Learned estimates of DFT results (not first-principles results):

compound; space group; case; method; workfunction [eV]
ScNi6P4; P-6m2; (0001) surface; ML-r²SCAN+D4; 4.45